Surrogate-model predictions

Compound  Symmetry  Case  Functional  Remark  Result
α-quartz GeO2  P3121  In substituting for Ge with substitutional N on the O site as its nearest neighbour  surrogate HSE06  shallow levels aren't counted  location of ε(+1/0) above the valence band edge 2.24 eV
SiC  F-43m  Co_Si bound to a nearest-neighbour Si vacancy in the +1 charge state, 3C  surrogate r2SCAN  -  activation energy for migration 5.49 eV
ceria (CeO2)  Fm-3m  F_O-Re_Ce pair  ML-estimated HSE06  -  binding energy (positive if they attract) (F_O(+1) + Re_Ce(-1) → F_O–Re_Ce(0)) 0.34 eV
2H-WSe2  -  single Mg atom replacing W adjacent to one Cu atom in an interstitial position  estimated HSE06  shallow levels aren't counted  0/-1 charge-state transition energy above the VBM 0.29 eV
cubic Sc2O3  -  Fe_Sc-O_Sc complex  surrogate HSE06  shallow levels aren't counted  +2/+1 level below the conduction band minimum 4.78 eV
wurtzite ZnO  -  1NN complex of Ca substituting for Zn with a single Cl atom replacing O  ML-estimated HSE06  -  pair binding energy for a Fermi level at the conduction band's bottom -0.08 eV
β-Ga2O3  -  nearest-neighbor pair of a N atom at an interstitial site and an extra, interstitial Cl atom  ML-HSE06  -  energy gain upon Cl_i(+1) + N_i(+1) → Cl_i–N_i(+2) 0.23 eV
wurtzite GaN  P63mc  nearest-neighbour configuration of the Mn-on-Ga substitution and interstitial Co  surrogate HSE06  -  binding energy of the pair in charge state +2 0.85 eV
monoclinic HfO2  -  Ti-on-Hf substitution as a nearest neighbour of the Co_i defect  ML-HSE06  -  energy gain upon Ti_Hf(-1) + Co_i(-1) → Ti_Hf–Co_i(-2) 0.42 eV
sapphire (Al2O3)  -  single Li atom replacing Al adjacent to Ca at a site normally held by Al  surrogate HSE06  shallow levels aren't counted  transition level above valence band (0/-1) 1.41 eV
wurtzite AlN  P63mc  C on Al's site next to Zr on Al's site  ML-predicted HSE06  -  pair binding energy (C_Al(+1) + Zr_Al(+1) → C_Al–Zr_Al(+2)) 0.08 eV
CaF2  Fm-3m  extra Ca atom between lattice sites immediately neighbouring the S_F substitutional defect  surrogate HSE06  -  energy gain upon S_F(-1) + Ca_i(+2) → S_F–Ca_i(+1) 1.71 eV
HfZrO4  Pc  P on O's site next to Re on Hf's site, an ordered alloy  ML-predicted HSE06  -  defect-pair binding energy for P_O(-1) + Re_Hf(-2) → P_O–Re_Hf(-3) 0.55 eV
tetragonal rutile SnO2  -  Y in place of one Sn atom beside Nb substituting for Sn  ML-estimated HSE06  -  E_B (neutral) 2.91 eV
silicon  -  interstitial Mn next to interstitial N  ML-predicted HSE06  shallow levels aren't counted  transition level above valence band (+1/0) 0.6 eV
monoclinic ZrO2  -  W-on-Zr substitution paired with one Sr atom in place of a host Zr atom at nearest-neighbour distance  ML-predicted HSE06  shallow levels aren't counted  energy of the -1/-2 transition below the conduction band bottom 1.24 eV
diamond-cubic Ge  -  K_i-Mn_i complex  ML-predicted HSE06  -  binding energy with pair and constituents neutral 0.33 eV
zinc-blende GaAs  -  V_As vacancy paired with interstitial Mn  estimated HSE06  -  binding energy (positive if they attract) (v_As(-1) + Mn_i(0) → v_As–Mn_i(-1)) 1.49 eV
AlAs  -  N(As) diffusing via V(As) [+1], zinc-blende  ML-estimated r2SCAN  -  rate-limiting migration barrier 2.68 eV
zinc-blende GaP  -  complex of Zr replacing a Ga atom and a vacancy on the Ga site  ML-predicted HSE06  shallow levels aren't counted  transition level below conduction band (0/-1) 1.74 eV
beta-Si3N4  P63/m  N on Si's site next to Ti on Si's site  surrogate HSE06  shallow levels aren't counted  energy of the -1/-2 transition above the valence band top 3.69 eV
α-quartz SiO2  -  I_O substitutional defect paired with an extra Be atom between lattice sites at nearest-neighbour distance  ML-estimated HSE06  shallow levels aren't counted  ε(+1/0) − E_V 6.3 eV
SiGe, ordered as zinc blende (the real alloy is random)  -  nearest-neighbour configuration of a single O interstitial and Zn at a site normally held by Si  ML-HSE06  shallow levels aren't counted  transition level for -1/-2 relative to the VBM 0.54 eV
SrTiO3  I4/mcm  migration of interstitial N, tetragonal, charge +1  estimated HSE06  -  migration energy 1.89 eV